Calculated results with some random noise added

θ-Al2O3, interstitial nickel diffusion, charge state 0 by approximate DFT (r2SCAN) => migration barrier (along [0 1 0]) 0.76 eV
CdTe, substitutional bromine on the tellurium site next to a cadmium vacancy by approximate hybrid DFT (HSE06) => binding energy (positive if they attract) (Fermi level at the conduction band's bottom) 1.01 eV
AlN, substitutional scandium on the aluminum site next to substitutional titanium on the aluminum site by approximate hybrid DFT (HSE06) => binding energy (positive if they attract) (Sc_Al(0) + Ti_Al(-1) → Sc_Al–Ti_Al(-1)) -0.19 eV
monoclinic Ga2O3, substitutional carbon on the oxygen site next to substitutional lithium on the gallium site by approximate hybrid DFT (HSE06) (remark: C_O–Li_Ga(-1) has rearranged away from the named sites) => transition level above valence band (+2/-1) 3.04 eV
α-quartz GeO2, oxygen-vacancy-assisted migration of oxygen-site nitrogen, charge state -1 by approximate DFT (r2SCAN) (remark: At the highest saddle the closed shell isn't the lowest electronic state) => migration barrier (in all three dimensions) 3.52 eV
tetragonal SrTiO3 (I4/mcm), La on Sr's site next to Sc on Ti's site by approximate hybrid DFT (HSE06) (remark: sensitive to the host's soft mode; the perfect host can distort, which the reference lacks) => binding energy (positive if they attract) (between neutral defects) 3.2 eV
Cu, copper-vacancy-assisted migration of copper-site aluminum by approximate DFT (r2SCAN) => migration barrier (in all three dimensions) 0.77 eV
monoclinic HfO2, substitutional carbon on the oxygen site next to fluorine at an interstitial site by approximate hybrid DFT (HSE06) (remark: C_O–F_i(+5) can rearrange into a lower defect; C_O–F_i(+5) may not be converged; C_O–F_i(+4) can rearrange into a lower defect; C_O–F_i can rearrange into a lower defect) => transition level above valence band (+5/+4) 0.94 eV
wurtzite GaN (P63mc), B on Ga's site next to interstitial N by approximate hybrid DFT (HSE06) => binding energy (positive if they attract) (B_Ga(+1) + N_i(+2) → B_Ga–N_i(+3)) 1.62 eV
Si, substitutional boron dopant next to hydrogen at an interstitial site by approximate hybrid DFT (HSE06) => binding energy (positive if they attract) (between neutral defects) 1.78 eV
HfZrO4 (Pc), substitutional silicon on the hafnium site next to an oxygen vacancy, an ordered alloy by approximate hybrid DFT (HSE06) => binding energy (positive if they attract) (between neutral defects) 0.69 eV
hexagonal La2O3 (P-3m1), oxygen vacancy next to hydrogen at an interstitial site by approximate hybrid DFT (HSE06) => binding energy (positive if they attract) (v_O(-2) + H_i(-1) → v_O–H_i(-3)) -0.18 eV
zircon-type HfSiO4, substitutional lanthanum on the hafnium site next to substitutional phosphorus on the silicon site by approximate hybrid DFT (HSE06) => transition level above valence band (0/-2) 6.51 eV
tetragonal rutile SnO2, substitutional fluorine on the oxygen site next to substitutional zinc on the tin site by approximate hybrid DFT (HSE06) => binding energy (positive if they attract) (F_O(+1) + Zn_Sn(-1) → F_O–Zn_Sn(0)) 0.7 eV
MgO, substitutional gallium on the magnesium site next to a magnesium vacancy by approximate hybrid DFT (HSE06) => transition level above valence band (-1/-3) 6.81 eV
AlAs, substitutional oxygen on the arsenic site next to substitutional oxygen on the arsenic site by approximate hybrid DFT (HSE06) (remark: the host may rearrange around O_As–O_As(0)) => binding energy (positive if they attract) (between neutral defects) 1.86 eV
zinc blende SiGe (F-43m), substitutional carbon on the silicon site next to substitutional gallium on the silicon site, an ordered alloy by approximate hybrid DFT (HSE06) (remark: C_Si–Ga_Si(-1) can rearrange into a lower defect; C_Si(0) can rearrange into a lower defect) => binding energy (positive if they attract) (Fermi level at the valence band's top) 0.22 eV
monoclinic ZrO2 (P21/c), F on O's site next to Ti on Zr's site by approximate hybrid DFT (HSE06) => transition level above valence band (0/-1) 5.09 eV
cubic diamond (C), oxygen-vacancy complex by approximate hybrid DFT (HSE06) => transition level above valence band (+2/+1) 0.05 eV
Ge, substitutional tin dopant next to a substitutional tin dopant by approximate hybrid DFT (HSE06) => binding energy (positive if they attract) (between neutral defects) -0.22 eV
alpha-quartz SiO2, substitutional aluminum on the silicon site next to substitutional fluorine on the oxygen site by approximate hybrid DFT (HSE06) => transition level above valence band (+1/0) 0.05 eV
GaAs, substitutional indium on the gallium site next to lithium at an interstitial site by approximate hybrid DFT (HSE06) => binding energy (positive if they attract) (Fermi level at mid-gap) 0.15 eV
beta-Si3N4 (P63/m), O on N's site next to Si on N's site by approximate hybrid DFT (HSE06) => transition level above valence band (0/-1) 4.19 eV
wurtzite BeO, interstitial silver diffusion, charge state +1 by approximate DFT (r2SCAN) (remark: In r2SCAN a form with the displaced host atom further from the guest, or the host further rearranged, lies up to 0.2 eV below the lowest compact form) => migration barrier (within the (0 0 1) plane) 0.74 eV
C-type Y2O3, substitutional aluminum on the yttrium site next to hydrogen at an interstitial site by approximate hybrid DFT (HSE06) => binding energy (positive if they attract) (between neutral defects) 0.23 eV
3C-SiC, substitutional boron on the silicon site next to a silicon vacancy by approximate hybrid DFT (HSE06) (remark: B_Si–v_Si can rearrange into a lower defect; v_Si can rearrange into a lower defect) => binding energy (positive if they attract) (B_Si(-1) + v_Si(0) → B_Si–v_Si(-1)) 0.43 eV
BN (F-43m), Be on B's site next to a vacancy of N by approximate hybrid DFT (HSE06) (remark: v_N can rearrange into a lower defect) => binding energy (positive if they attract) (Be_B(-1) + v_N(0) → Be_B–v_N(-1)) 1.06 eV
CuAu-I ordered InGaAs2, substitutional silicon on the indium site next to an indium vacancy, an ordered alloy by approximate hybrid DFT (HSE06) => transition level above valence band (-1/-2) -0.36 eV
InGaZnO4 (P2/m), substitutional nitrogen on the oxygen site next to an oxygen vacancy, an ordered alloy by approximate hybrid DFT (HSE06) => transition level above valence band (+2/+1) 0.7 eV
romarchite (SnO), substitutional fluorine on the oxygen site next to substitutional sodium on the tin site by approximate hybrid DFT (HSE06) => binding energy (positive if they attract) (Fermi level at the conduction band's bottom) 0.45 eV
ZrSiO4 (I41/amd), F on O's site next to P on Si's site by approximate hybrid DFT (HSE06) => binding energy (positive if they attract) (F_O(+1) + P_Si(+1) → F_O–P_Si(+2)) -0.66 eV